Predictions of a model fitted to DFT for known or invented materials

When BaMg2Ti4BNO11 (space group P21/c, monoclinic) is calculated with ML-DFT-HSE06, the electronic polarizability volume is 27.9 Å³ per formula unit.

When Bi12VO20 (space group I222, orthorhombic) is calculated with ML-DFT-HSE06, the electronic polarizability volume is 76 Å³ per formula unit.

When IrSbS (space group Pmn21, orthorhombic) is calculated with ML-DFT-HSE06, the electronic polarizability volume is 10.8 Å³ per formula unit.

When BaCaCrF7 (space group P21/c, monoclinic) is calculated with ML-r2SCAN+U and HSE06, the electronic polarizability volume is 10.1 Å³ per formula unit.